Learned estimates of DFT results

When a β-(AlxGa1−x)2O3 (x = 0.75)/β-(AlxGa1−x)2O3 (x = 0.375) heterostructure, (−201) orientation, at the in-plane lattice constant of β-Al1.25In0.25Ga0.5O3 is calculated with an ML model of a dielectric-dependent hybrid + SOC (remark: this method failed a lab check), the CBO (β-Al0.75Ga1.25O3 − β-Al1.5Ga0.5O3) is -0.64 eV.

We ran ML-r2SCAN+rVV10 on BaAl2Sb2O7 (0001) [R32] and found that its ionization energy is 4.94 eV.

We ran ML-PBEsol on Ti6MnSn2 [P6_3mc] and found that its elastic shear modulus is 51 GPa.

When a dilute Ti solute in Ir [I4/mmm] is calculated with ML-r²SCAN, the heat of solution ΔH_sol from the pure element is -2.84 eV.

When the neutral Mg vacancy in MgCdSe2 [Cm] (Mg-rich) is calculated with ML-r2SCAN+rVV10, the defect formation energy is 5.45 eV.

When Cu4Te3Se [I-42m] is calculated with ML-r2SCAN+rVV10, the elastic shear modulus is 10.4 GPa.

We ran ML-r2SCAN+rVV10 on glassy TaHfAlOxNy (Ta:Hf:Al = 51:36:13, O:N = 53:47) (remark: a learned potential made the glass) and found that its elastic modulus is 154 GPa.

When glassy Al9Ge28Te63 is calculated with ML-r2SCAN+D3 (remark: a learned potential made the glass), the E_form is -0.03 eV/atom.

When BiSbF6 (120) [Pmn2_1] (from the bulk band edges) is calculated with ML-HSE06, the ionization energy is 8.30 eV.

We ran ML-r²SCAN on CaSnSb2S6 [C2/c] and found that its conduction-band effective mass is 0.63 mₑ.

When a trigonal Si3N4(10-10)/cubic HfO2(110) stack is calculated with ML-r2SCAN+rVV10 (remark: this method failed a lab check), the work of interfacial separation is 2.97 J/m².

We ran ML-r2SCAN+rVV10 with HSE06 band edges on tetragonal AlInP2(100) [zincblende (110)] with a cubic RbCl(100) overlayer and found that its VBO (RbCl − AlInP2) is -2.95 eV.

When Ba4As2Se (001) [Pnma] is calculated with ML-r2SCAN+rVV10, the surface energy is 0.56 J/m².

We ran ML-HSE06 on KNa2AgO2 [Pnnm] and found that its predicted band gap Eg is 3.17 eV.

We ran ML-r²SCAN on Bi and Ir on each other's sites in CaIr4Bi12 [Im-3] (charge: 0) and found that its close anti-site pair energy is 3.39 eV.

We ran ML-r2SCAN+rVV10 on Sc3MnCr2Te12 [I4mm] and found that its elastic shear modulus is 16.7 GPa.